Estimates from a network trained on simulations for possibly hypothetical materials (not calculations).

[ML-r²SCAN] Sc4TiTaMo4C10 in P-3m1, (11-23) surface: work function Φ = 3.87 eV
[ML-r²SCAN] Nb3Al2Ga in Pca21, Al and Nb on each other's sites, charge: 0: formation energy of a close antisite pair = 1.44 eV
[ML-HSE] cubic Ba2TmNbO6 in Fm-3m, No. 225, Pr_{Ba} (remark: further charges may be stable; 4f levels left out): transition level ε(+1/0) measured from the VBM = 4.14 eV
[ML-r²SCAN] tetragonal ScRhZnIn in I-4m2, No. 119: modulus of rigidity = 38.6 GPa